Machine-learning estimates, not calculations

CoGa(110) covered by Ni₃Se₂(101̄1); ML-r2SCAN+rVV10; ideal work of separation 1.9 J m-2
Pmc21 ScAlN2(100) [wurtzite (11-20)] on Pnma LaBO3(011); ML-r2SCAN+rVV10; ideal work of separation 1.6 J m-2